The numbers that follow are not calculations or measurements: all are machine-learned estimates of what the specified method would give. Some random noise has been added.

Note that the ML-estimated r2SCAN+rVV10 interfacial work of separation for Ag(001) on fluorite-type CaF2(111) with 9.0 Cl atoms per square nanometre between them (remark: this method failed a lab check: a work of adhesion's change between two substrates) is about 0.4 J/m2.
In the ML-estimated r2SCAN+rVV10 description of the Os(0001)/Pd2Si(11-21) (Fe2P structure) interface after the addition of Ti impurities at 5.6e14 cm⁻² (remark: this method has passed no lab check, and failed one on pairs that react), the interfacial work of separation (both surfaces relaxed, impurity retained by the one that binds it more strongly) is 4.15 J/m².
Applied to Ag(001) on rutile-type MgF2(110) with an amount of Cl equivalent to 0.25 ML where the two meet (remark: this method failed a lab check: a work of adhesion's change between two substrates), ML-estimated r2SCAN+rVV10 gives the film-substrate work of separation (including relaxation, with the impurity remaining on the surface where it is more stable) as 0.60 J/m².
The relaxed work of separation that ML-estimated r2SCAN assigns to the Ni(001)/Pd-ended PdCoO2(0001) (delafossite structure) junction incorporating a sheet density of 1.0e15 S atoms per cm² (remark: not checked against measurements) is 2.6 J/m2.
Note that the ML-estimated r2SCAN relaxed separation work for ZrO2(111) (baddeleyite structure) covered first with a sheet density of 8.8e14 Al atoms per cm² and then with In(101) (remark: not checked against measurements) is about 0.81 J/m2.
For the interfacial work of separation for Ti-ended Ti2AlN(0001) (211 MAX structure) coated with Tl(0001), with N at a dose of 6.0e14 cm^-2 at the boundary (remark: this method has passed no lab check, and failed one on pairs that react), the ML-estimated r2SCAN+rVV10 value is 1.15 J/m².
ML-estimated r2SCAN+rVV10 | the Ca(111)/aluminium diboride-type ScB2(10-11) interface after the addition of 10.3 S atoms per square nanometre (remark: this method has passed no lab check, and failed one on pairs that react) | separation energy per unit area (after relaxation, impurity kept on the side that minimizes the energy) | 0.9 J/m²
The work of separation for a film of Ir(111) on OsB2(110) (ruthenium diboride structure) with O at a coverage of 1/3 ML at the interface (remark: not checked against measurements), according to ML-estimated r2SCAN, is 1.3 J/m2.
The entry for an overlayer of NiAl(110) on ζ-Fe2N-type Mo2C(111) with B impurities at 4.1e14 cm⁻² at the buried interface (remark: not checked against measurements) records the ML-estimated r2SCAN separation energy per unit area (after relaxation, impurity kept on the side that minimizes the energy) as 2.9 J/m2.
Entry for Bi(0001) on MnP-type NiGe(011) with 7.0e14 atoms/cm² of S between them (remark: not checked against measurements): ML-estimated r2SCAN relaxed work of separation = 0.3 J/m2.
Question: For the In(101)/Nb-ended NbB2(0001) (aluminium diboride structure) interface after the addition of 0.38 ML of F (remark: this method has passed no lab check, and failed one on pairs that react), what is the relaxed separation energy per unit area in ML-estimated r2SCAN+rVV10? Answer: 2.12 J/m2.
For Ga(010) in contact with WSi2(101) (molybdenum disilicide structure) across an interface containing 1.12 ML of Cl (remark: not checked against measurements), the ML-estimated r2SCAN interfacial work of separation is 0.5 J/m2.
At the ML-estimated r2SCAN level, the relaxed work of separation (cost per unit area of detaching the film, with the impurity on the more favourable face) for an interface holding Cl at 13.1 atoms per nm² between Fe(110) and Pd-ended delafossite-type PdCoO2(0001) (remark: not checked against measurements) is 2.03 J/m².
The short answer is that the ML-estimated r2SCAN+rVV10 work of separation for W(110)/Co2Si-type Ni2Si(210) with B at a dose of 2.4e14 cm^-2 between film and substrate (remark: this method has passed no lab check, and failed one on pairs that react) is about 4.7 J/m2.
Evaluating the separation energy per unit area (after relaxation, impurity kept on the side that minimizes the energy) for an overlayer of Sn(100) on CoSi2(110) (fluorite structure) with 13.4 atoms of S per square nanometre at the buried interface (remark: not checked against measurements) with ML-estimated r2SCAN gives 0.82 J/m².
For Au(001) deposited over 9.7 O atoms per square nanometre on rutile-type ZnF2(110) (remark: not checked against measurements), we find the ML-estimated r2SCAN impurity-modified work of separation to be 0.3 J/m2.
Property: relaxed separation energy per unit area; system: a layer of Cu(001) on a substrate of WC-ended ζ-Fe2N-type W2C(110) with a sheet density of 1.1e15 Cl atoms per cm² sandwiched between them (remark: this method has passed no lab check, and failed one on pairs that react); ML-estimated r2SCAN+rVV10 value: 1.5 J/m².
